In place of calculations or measurements, all entries below give a machine-learned model's estimate of what the named method would yield. Some random noise has been added.

For reference, the ML-estimated r2SCAN+rVV10 impurity-modified work of separation for Co(0001) bonded to rock salt-type BaO(001) with 1.3e15 C atoms per square centimetre in between (remark: this method failed a lab check: a work of adhesion's change between two substrates) is 1.5 J/m².
Our ML-estimated HSE06 estimate of the pairwise binding energy for Ag at a site normally held by Si immediately neighbouring substitutional Nb on the Zr site in ZrSiO4 (remark: all defects neutral) is 4.85 eV.
Within ML-estimated HSE06, the binding energy (energy released when two neutral defects form a neutral pair) for the 1NN complex of Pd at an interstitial site with a single Au atom replacing Si in SiGe comes to 1.57 eV.
As for Al2O3(0001) (corundum structure) coated with Zn(0001), with O impurities at 1.3e15 cm⁻² at the boundary (remark: not checked against measurements), the relaxed film-substrate work of separation with ML-estimated r2SCAN comes out at about 0.8 J/m2.
Entry for Co(0001)/rock salt-type TiN(110) with 6.3e14 atoms/cm² of S between film and substrate (remark: not checked against measurements): ML-estimated r2SCAN relaxed work of separation = about 1.6 J/m².
For the pair binding strength (energy by which the neutral pair lies below its separate neutral constituents) of SiGe, ordered as zinc blende (the real alloy is random) containing the Sc_Ge substitutional defect and the Zn interstitial as nearest neighbours, ML-estimated HSE06 yields about 3.6 eV.
If you need the interfacial segregation energy for substitutional Se at the interface of ScAs on Si(001) (remark: an idealized interface), ML-estimated r2SCAN gives about -1.9 eV.
The table lists the ML-estimated HSE06 neutral-pair binding energy for the nearest-neighbour pair of the Mn-on-Hf substitution and Hf at an interstitial site in HfZrO4 (Pc) as 6.70 eV.
The relaxed work of adhesion obtained with ML-estimated r2SCAN+rVV10 for the interface between W(110) and δ-MoN-type MoN(10-11) containing Ti impurities at 3.5e14 cm⁻² (remark: this method has passed no lab check, and failed one on pairs that react) is about 4.7 J/m2.
With exchange and correlation described by ML-estimated r2SCAN+rVV10, the relaxed work of separation for Pb(001)/Ti-ended Ti2AlC(0001) (211 MAX structure) with Mg at a coverage of 1.62 ML between film and substrate (remark: this method has passed no lab check, and failed one on pairs that react) is 1.4 J/m².
The neutral binding energy (referenced to the two isolated neutral defects, positive if pairing is favoured) that ML-estimated HSE06 assigns to a complex of a single Ba atom replacing Si and the Al_Si substitutional defect at nearest-neighbour separation in SiGe, ordered as zinc blende (the real alloy is random) is about 0.56 eV.
Applied to the Ta(110)/YTaO4(010) (M′-fergusonite structure) interface with a sheet density of 2.8e14 Cr atoms per cm² (remark: not checked against measurements), ML-estimated r2SCAN gives the work of separation (relaxed separated slabs minus the joined interface, per unit area, with the impurity on its preferred side) as 0.91 J/m2.
ML-estimated r2SCAN | a substitutional As atom at the Ge(111) face beneath a layer of PtGe2 (CaCl2 type) (remark: an idealized interface) | segregation energy per dopant atom | -1.1 eV
We report the ML-estimated HSE06 stepwise interstitial binding energy for silicon containing the Cu interstitial attached to a vacancy decorated with two S on adjacent substitutional sites (remark: all defects neutral) as 2.46 eV.
Applied to an interface holding 3.7e14 C atoms per square centimetre between Pt(111) and lithium niobate-type LiNbO3(11-20) (remark: this method failed a lab check: a work of adhesion's change between two substrates), ML-estimated r2SCAN+rVV10 gives the work of adhesion (energy per area to part the interface into relaxed surfaces, leaving the impurity where the energy is lower) as 0.8 J/m2.
